Machine-learning estimates, not calculations

estimated r2SCAN+rVV10 run on P63/mcm Sc5Ge3(0001) on R-3m PtTe(0001) finished: work of separation = 1.8 J m-2
estimated r2SCAN+rVV10 run on Pm-3m YZn(111) on P-3m1 Sb2Te(0001) finished: work of separation = 2.6 J m-2
estimated r2SCAN+rVV10 run on NbRu(101) [P4/mmm] deposited on W2C(111) [Pbcn] finished: work of separation = 4.7 J m-2
estimated r2SCAN+rVV10 run on P63/mmc YSF(10-10) on P-3m1 La2O2Se(01-11) finished: work of separation = 0.7 J m-2